Surrogate-model predictions

ML-estimated r2SCAN+rVV10 run on orthorhombic Ru₅Si₃(010)/cubic TiIr₃(110) interface finished: work of interfacial separation = 6.24 J m⁻²
ML-estimated r2SCAN+rVV10 run on hexagonal SrPd₅(0001)/tetragonal Ca₄As₂O(001) interface (remark: this method failed a lab check: work of separation) finished: work of interfacial separation = 2.25 J m⁻²
ML-estimated r2SCAN+rVV10 run on Cmcm YGe(010) on P-3m1 Ni2In3(10-10) finished: work of interfacial separation = 2.67 J m⁻²
ML-estimated r2SCAN+rVV10 run on rhombohedral Ni₃C(011̄2)/tetragonal AgAlSe₂(110) interface (remark: this method failed a lab check: work of separation) finished: work of interfacial separation = 2.05 J m⁻²
ML-estimated r2SCAN+rVV10 run on Pt(001) on Zr-ended SrZrO3(010) (orthorhombic perovskite structure) (remark: this method failed a lab check: a work of adhesion's change between two substrates) finished: work of separation (WoS) = 1.59 J m⁻²
ML-estimated r2SCAN+rVV10 run on Pb(111) deposited on ZnTiO₃(0001) (remark: this method failed a lab check: a work of adhesion's change between two substrates) finished: work of separation (WoS) = 0.66 J m⁻²
ML-estimated r2SCAN+rVV10 run on P63/mmc NbSe2(0001) on P42/mmc PtS(100) (remark: this method failed a lab check: work of separation) finished: work of interfacial separation = 1.11 J m⁻²
ML-estimated r2SCAN+rVV10 run on I4/m Nb5Te4(110) on C2/c SnNb2O6(100) (remark: this method failed a lab check: work of separation) finished: work of interfacial separation = 0.46 J m⁻²
ML-estimated r2SCAN+rVV10 run on cubic FeRh(110)/γ-Sr₂GeSe₄(010) interface (remark: this method failed a lab check: work of separation) finished: work of interfacial separation = 1.38 J m⁻²
ML-estimated r2SCAN+rVV10 run on rhombohedral MoB₂(101̄4)/monoclinic HfSe₃(101) interface (remark: this method failed a lab check: work of separation) finished: work of interfacial separation = 1.23 J m⁻²
ML-estimated r2SCAN+rVV10 run on orthorhombic perovskite YScO₃(100)/hexagonal GaN(101̄0) interface finished: work of interfacial separation = 2.09 J m⁻²
ML-estimated r2SCAN+rVV10 run on fluorite-type PtIn₂(110)/orthorhombic perovskite LaCrO₃(100) interface (remark: this method failed a lab check: work of separation) finished: work of interfacial separation = 1.25 J m⁻²